ML-DFT (r2SCAN) predicts that Na5Li3Al2F14 [Pm-3m] has a conduction-band effective mass of 0.63 m_e.